Compound & Method & Remark & Result \\
\hline
Ca0.5Pb0.5HfO3–SrTiO3 heterointerface on YScO3(001) & an ML model of a dielectric-dependent hybrid + SOC & this method failed a lab check & valence band offset ΔEv (positive if lower in the second layer) 0.81 eV \\
a-Lu2O3/MoS2 monolayer interface & ML-r2SCAN with hybrid band edges & a learned potential made the glass; this method failed a lab check & conduction band offset ΔEc (positive if lower in the semiconductor) 3.18 eV \\